Estimates for ideal, clean interfaces

| Crystal | Theory | W_sep [J/m2] |
|---|---|---|
| cubic PbF₂(110)/hexagonal MoSe₂(0001) | ML-predicted r2SCAN+rVV10 | 0.28 |
| cubic PrB₆(111)/MgCu2-type YNi₂(111) | ML-predicted r2SCAN+rVV10 | 2.67 |
| NaCl-type TbAs(100)/tetragonal CrO₂(100) | ML-predicted r2SCAN+rVV10 | 1.92 |
| cubic Cs₂TeCl₆(110)/antifluorite Na₂Te(110) | ML-predicted r2SCAN+rVV10 | 0.26 |